Machine-learning estimates, not calculations

{"compound": "4H-SiC", "space_group": "P63mc", "system": "1NN complex of Ti on the C sublattice with the F_i defect", "method": "ML-HSE06", "remark": "shallow levels aren't counted", "0/-1 ionization level above the VBM [eV]": 1.58}
{"compound": "α-Al2O3", "system": "one Te atom in place of a host O atom immediately neighbouring the Cl interstitial", "method": "estimated HSE06", "remark": "shallow levels aren't counted", "E(+2/+1) − E_VBM [eV]": 1.74}